Estimated by a model fitted to DFT

At the ML-estimated HSE06 level, a nearest-neighbor pair of a beryllium atom at an interstitial site and lanthanum substituting for aluminum in α-Al2O3 shows a binding energy (Fermi level at mid-gap) of 0.36 eV. According to ML-predicted HSE06, the nearest-neighbour configuration of substitutional La on the Hf site and the V_Hf defect in HfO2 [Pca21] has a defect-pair binding energy for La_Hf(-1) + v_Hf(-4) → La_Hf–v_Hf(-5) of -0.13 eV. According to estimated HSE06, substitutional C on the Si site next to Au occupying one Si site in 3C-SiC [F-43m] has a binding energy (positive if they attract) (Fermi level at the valence band's top) of 0.5 eV. At the ML-estimated HSE06 level, the nearest-neighbour configuration of a single P atom replacing O and the F interstitial in bixbyite In2O3 shows a binding energy (attraction positive) for P_O(+3) + F_i(-1) → P_O–F_i(+2) of 1.39 eV. At the surrogate HSE06 level, substitutional Si on the Zr site as a nearest neighbour of the H_i defect in m-ZrO2 shows a stabilization energy of the pair in Si_Zr(0) + H_i(+1) → Si_Zr–H_i(+1) of 0.7 eV. According to surrogate HSE06, phosphorus at an oxygen site next to a nitrogen interstitial in quartz (SiO2) [P3221] has a pair binding energy at total charge +4 of 2.01 eV. According to ML-predicted HSE06, F occupying one Si site immediately neighbouring the C-on-Si substitution in silicon has a pair binding energy (C_Si(0) + F_Si(+1) → C_Si–F_Si(+1)) of 1.12 eV.